tetragonal Ni2RuAl2 (#127); ML-r2SCAN; width of the hyperbolic frequency range: 0.000 eV
tetragonal Y2Pt3IrSc4 (#107); ML-r2SCAN; width of the hyperbolic frequency range: 0.000 eV